Estimated by a model fitted to DFT

Crystal  Functional  Remark  Work of separation [J/m²]
CsCl-type NdCd(110)/TaN(10-11) (P-62m)  surrogate r2SCAN+rVV10  -  2.64
Pm-3m BaMoO3(100) on Pnma LaInO3(100)  surrogate r2SCAN+rVV10  this method failed a lab check: work of separation  1.68